crystal & symmetry & system & method & result \\
\hline
Sn₂PtCa & Cmcm & - & ML-r²SCAN+rVV10 & binding energy per atom relative to free atoms (SOC included) 4.29 eV atom⁻¹ \\
EuLi₂GeO₄ & P3₁21 & at 300 K & ML-r2SCAN meta-GGA & isochoric heat capacity per unit volume 2.66 MJ/(m³ K) \\
Cr₂LiF₁₂ & P1̄ & - & ML-r²SCAN+U+rVV10 shifted to the HSE06 gap & direct absorption onset at α = 10 μm⁻¹ 2.57 eV \\
Nb₅S & P6̄2m & - & ML-r2SCAN meta-GGA & luminous transmittance T_lum for a 10 nm thin film 15.2 % \\